Estimates for ideal, clean interfaces

{"formula": "Fm-3m Au(111) on Fm-3m Na2S(110)", "xc": "surrogate r²SCAN+rVV10", "remark": "this method failed a lab check: work of separation", "work of separation per unit area [J/m^2]": 0.85}